Estimates for ideal, clean interfaces

{"compound": "film of P42/mnm MoO2(100) on F-43m Li2AgSb(100)", "method": "ML-predicted r²SCAN+rVV10", "remark": "this method failed a lab check: work of separation", "work of separation [J/m²]": 1.16}
{"compound": "film of P4/mmm SrNb4O6(001) on P63mc CuI(10-10)", "method": "ML-predicted r²SCAN+rVV10", "remark": "this method failed a lab check: work of separation", "work of separation [J/m²]": 0.76}
{"compound": "film of Pnma Ni3B(001) on Pbcn Mo2C(111)", "method": "ML-predicted r²SCAN+rVV10", "work of separation [J/m²]": 4.74}
{"compound": "film of Fm-3m ThSe(100) on Fm-3m NdN(100)", "method": "ML-predicted r²SCAN+rVV10", "remark": "this method failed a lab check: work of separation", "work of separation [J/m²]": 0.94}
{"compound": "I4/mcm Mo2B(101) on Fd-3m HfMo2(100)", "method": "ML-predicted r²SCAN+rVV10", "work of separation [J/m²]": 5.05}
{"compound": "film of Pm-3m YAg(111) on P63/mmc WB2(0001)", "method": "ML-predicted r²SCAN+rVV10", "work of separation [J/m²]": 3.17}
{"compound": "film of Fm-3m Co2FeAl(111) on C2/c SrAl4O7(100)", "method": "ML-predicted r²SCAN+rVV10", "remark": "this method failed a lab check: work of separation", "work of separation [J/m²]": 0.74}
{"compound": "film of Pm-3m CsCl(110) on F-43m AlAs(110)", "method": "ML-predicted r²SCAN+rVV10", "work of separation [J/m²]": 0.36}
{"compound": "I-42m Cu2HgGeS4(001) on P-43m Cu3TaSe4(100)", "method": "ML-predicted r²SCAN+rVV10", "work of separation [J/m²]": 0.71}
{"compound": "film of Fm-3m Ir2P(110) on Pm-3m ThRh3(111)", "method": "ML-predicted r²SCAN+rVV10", "work of separation [J/m²]": 3.79}
{"compound": "film of Fm-3m SrO(100) on P4/nmm PbClF(001)", "method": "ML-predicted r²SCAN+rVV10", "work of separation [J/m²]": 0.33}
{"compound": "film of Pnma BaCu2Se2(101) on R-3m GaGeTe(0001)", "method": "ML-predicted r²SCAN+rVV10", "work of separation [J/m²]": 0.3}
{"compound": "Cd(0001) on RuB2(210) (ruthenium diboride structure)", "method": "ML-predicted r²SCAN+rVV10", "remark": "this method has passed no lab check, and failed one on pairs that react", "work of separation [J/m²]": 1.92}
{"compound": "film of P4/mbm Hf3Ge2(100) on P4/mmm FePd(001)", "method": "ML-predicted r²SCAN+rVV10", "work of separation [J/m²]": 4.61}
{"compound": "film of Pm-3m NbRh3(100) on P63/mmc Ti3AlC2(0001)", "method": "ML-predicted r²SCAN+rVV10", "work of separation [J/m²]": 5.65}
{"compound": "film of C2/m TaSb2(001) on Fm-3m BaF2(110)", "method": "ML-predicted r²SCAN+rVV10", "remark": "this method failed a lab check: work of separation", "work of separation [J/m²]": 0.98}
{"compound": "film of Pm-3m VTc(111) on Cmcm ZrGe2(021)", "method": "ML-predicted r²SCAN+rVV10", "work of separation [J/m²]": 3.68}
{"compound": "Im-3m Nb(100) on Pm-3m MgAg(111)", "method": "ML-predicted r²SCAN+rVV10", "work of separation [J/m²]": 2.89}
{"compound": "film of Fm-3m LaTe(100) on Pm-3m MgAg(110)", "method": "ML-predicted r²SCAN+rVV10", "work of separation [J/m²]": 0.96}
{"compound": "film of P-62m TaN(11-20) on Cmcm SrSn(010)", "method": "ML-predicted r²SCAN+rVV10", "work of separation [J/m²]": 1.44}
{"compound": "film of Pm-3m TiIr3(100) on I4/mcm Mo2B(001)", "method": "ML-predicted r²SCAN+rVV10", "work of separation [J/m²]": 6.72}
{"compound": "film of Fm-3m HgPo(100) on Fd-3m Ti2C(100)", "method": "ML-predicted r²SCAN+rVV10", "work of separation [J/m²]": 2.09}
{"compound": "film of Fm-3m TaC(100) on Fd-3m Pd13Te3(100)", "method": "ML-predicted r²SCAN+rVV10", "work of separation [J/m²]": 2.89}
{"compound": "film of Fm-3m Ag(100) on P63/mmc Na3As(10-10)", "method": "ML-predicted r²SCAN+rVV10", "remark": "this method failed a lab check: work of separation", "work of separation [J/m²]": 0.76}
{"compound": "P6/mmm VB2(10-12) on P21/c Co2Al9(001)", "method": "ML-predicted r²SCAN+rVV10", "work of separation [J/m²]": 4.5}
{"compound": "P63/m Nb3Se4(10-10) on Fdd2 Ag2O3(010)", "method": "ML-predicted r²SCAN+rVV10", "remark": "this method failed a lab check: work of separation", "work of separation [J/m²]": 3.68}
{"compound": "film of Ibam SiS2(010) on Pnma CaTiO3(010)", "method": "ML-predicted r²SCAN+rVV10", "work of separation [J/m²]": 0.39}
{"compound": "film of Fm-3m NaBr(100) on Cmce Ba5Sb4(100)", "method": "ML-predicted r²SCAN+rVV10", "work of separation [J/m²]": 0.35}
{"compound": "Fm-3m Pb(100) on F-43m BeTe(100)", "method": "ML-predicted r²SCAN+rVV10", "remark": "this method failed a lab check: work of separation", "work of separation [J/m²]": 0.57}
{"compound": "P63/mmc Be(10-11) on P6/mmm ThNi2(10-11)", "method": "ML-predicted r²SCAN+rVV10", "work of separation [J/m²]": 3.2}
{"compound": "film of P63/mmc CuAlO2(10-10) on Pbam PbZrO3(001)", "method": "ML-predicted r²SCAN+rVV10", "work of separation [J/m²]": 1.12}
{"compound": "film of R-3m MoB2(10-14) on Fm-3m RbF(100)", "method": "ML-predicted r²SCAN+rVV10", "remark": "this method failed a lab check: work of separation", "work of separation [J/m²]": 0.61}